A machine-learned model estimated all of the following values to approximate the stated functional; they are not calculations or measurements. Some random noise has been added.

For Hf_Ca–Be_Ca in cubic CaF2, ML-predicted HSE06 gives the binding energy of the complex for neutral pair from neutral constituents (> 0 is attractive) as about 1.55 eV.
Question: For the Ni5Ga3 (relaxed from COD 1523251)/silicon(100) interface with Sn substituting for Si (remark: an idealized interface), what is the segregation energy (dopant energy at the best interface site minus that inside the semiconductor) in ML-predicted r2SCAN? Answer: 0.0 eV.
The ML-predicted r2SCAN+rVV10 result for the work of separation of the ruthenium aluminide (110)/orthorhombic perovskite-structured yttrium orthoaluminate (100) boundary decorated with N at 9.2 atoms per nm² (remark: this method failed a lab check: a work of adhesion's change between two substrates) is 1.58 J/m2.
System: one Au atom in an interstitial position in the interfacial region of nickel disilicide (fluorite type)/germanium(100) (remark: an idealized interface); functional: ML-predicted r2SCAN; segregation energy per dopant atom: -2.17 eV.
Checked the ML-predicted r2SCAN interfacial segregation energy for the zinc/SiGe(100) heterointerface hosting an interstitial Cl atom (remark: an idealized interface) and got -4.0 eV.
When interstitial H next to interstitial Ta in diamond cubic Si (Fd-3m) is treated with ML-predicted HSE06, the binding energy E_b for neutral defects (isolated defects minus complex) is about 1.7 eV.
With ML-predicted r2SCAN, the best-site segregation energy for the Se_Si substitutional defect at the junction of V3Ge and SiGe(100) (remark: an idealized interface) is -2.78 eV.
Based on ML-predicted r2SCAN+rVV10, the relaxed work of adhesion for lead(111) on V-terminated 211 MAX-structured vanadium aluminum carbide (0001) with H at a dose of 5.4e14 cm^-2 between them (remark: this method has passed no lab check, and failed one on pairs that react) is estimated at about 1.83 J/m2.
With the ML-predicted HSE06 functional, the binding energy Eb (positive = bound) for neutral defects for the Cl_{S}–Clᵢ complex in 2H-WS₂ works out to 1.1 eV.
The entry for amorphous Ti0.6Zn0.4O1.6 on SiGe(100) with substitutional Ga at the interface (remark: an idealized interface; a learned potential made the glass) records the ML-predicted r2SCAN best-site segregation energy (interface minus semiconductor interior) as -0.3 eV.
Density functional theory with ML-predicted HSE06 puts the trap binding energy (last interstitial only, all species neutral, positive if trapped) for an extra C atom between lattice sites attached to a dopant-vacancy complex of composition Al3V in diamond-cubic Ge (Fd-3m) at 5.7 eV.
